ML-r2SCAN meta-GGA gives the (2 1 0) facet of AlW2 intermetallic (Fd-3m) a work function of 4.4 eV.
ML-r2SCAN meta-GGA predicts that the (105) surface of Ca6Al2Sn (Immm) has a work function of 3.0 eV.